BaNi₂S₄ (space group No. 11), (102̄) facet | ML-r2SCAN+rVV10 | surface energy γ 0.7 J/m²